Compound  Symmetry  Case  Method  Remark  Result
scandium magnesium nitride Sc₂Mg₁₂N₃  P3m1, no. 156  -  ML-r2SCAN  -  energy of formation -0.6 eV/atom
indium aluminum phosphide InAlP₂  P-4m2, no. 115  Cu_{Al}  an ML model of the study of a defect (r2SCAN, against HSE06's band edges)  further charges may be stable  defect's formation energy in mid-gap, under the growth that favours it 1.1 eV